At the ML-r²SCAN level, monoclinic Pd2AuTe6 (C2/m) shows a G of 19.5 GPa. According to ML-r²SCAN, monoclinic MgCdMoO5 (P2_1) has a G of 28.5 GPa. At the ML-r²SCAN level, tetragonal ErNi2Si2 (I4/mmm) shows a G of 78 GPa. At the ML-r²SCAN level, monoclinic Sr3P3N7 (P2/c) shows a G of 61 GPa. According to ML-r²SCAN, orthorhombic Ba2TlO3 (Cmcm) has a G of 28.7 GPa. At the ML-r2SCAN+U level, orthorhombic Li2VO3 (Cmcm) shows a G of 53 GPa. According to ML-r²SCAN, monoclinic CaMoO4 (C2/m) has a G of 18.8 GPa. At the ML-r²SCAN level, orthorhombic K3NaCd2Bi2O (Immm) shows a G of 13.9 GPa.